Machine-learning estimates, not calculations

{"formula": "indium phosphide InP", "case": "vacancy–C complex (VP–CIn)", "xc": "ML-predicted HSE06", "binding energy (positive if they attract) (Fermi level at mid-gap) [eV]": 0.83}
{"formula": "monoclinic ZrO2", "sg": "P21/c", "case": "Cd on Zr's site next to Sc on Zr's site", "xc": "ML-predicted HSE06", "binding energy (positive if they attract) (Cd_Zr(0) + Sc_Zr(-1) → Cd_Zr–Sc_Zr(-1)) [eV]": 0.46}
{"formula": "alpha-Al2O3", "case": "Sc–Ag complex (ScAl–AgAl)", "xc": "surrogate HSE06", "remark": "shallow levels aren't counted", "transition level above valence band (-1/-2) [eV]": 2.27}
{"formula": "alpha-quartz SiO2", "case": "Li–Ga complex (LiSi–GaSi)", "xc": "estimated HSE06", "remark": "shallow levels aren't counted", "transition level above valence band (+1/0) [eV]": 1.24}